1. Sr₂₆MnO₂₇ in Fm3̄m: ML-r2SCAN+rVV10 total (electronic + ionic) dielectric constant 19.2
2. Mg17CoO18 in P-3m1: ML-r2SCAN+U (remark: without LO-TO splitting) highest phonon wavenumber at q = 0 (without LO–TO splitting) 637 cm-1